Compound & Functional & Remark & Density (d) [g/cm3] \\
\hline
melt-quenched amorphous Zr₅₈S₄₂ (at.%) & ML-r²SCAN & a learned potential made the glass & 5.73 \\
melt-quenched amorphous Sb₁₆Te₉Se₇₅ (at.%) & ML-r2SCAN+rVV10 & a learned potential made the glass & 4.83 \\
a-Co₆₆Y₃₄ (at.%) & ML-r²SCAN & a learned potential made the glass & 6.56 \\
melt-quenched amorphous (TiO₂)₀.₆₅(Ga₂O₃)₀.₂₇₄(GeO₂)₀.₀₇₆ & ML-r2SCAN+rVV10 & a learned potential made the glass & 4.41 \\
amorphous Co55Zr16Y19Fe10 & ML-r²SCAN & a learned potential made the glass & 7.02 \\
amorphous Fe79Co15Hf6 & ML-r²SCAN & a learned potential made the glass & 8.49 \\
amorphous As52Sb11Ge13Pb24 & ML-r2SCAN+rVV10 & a learned potential made the glass & 6.43 \\
melt-quenched amorphous HfO₂–SiO₂–TiO₂ (41 mol% HfO₂, 39 mol% SiO₂, 20 mol% TiO₂) & ML-r2SCAN+rVV10 & a learned potential made the glass & 5.40 \\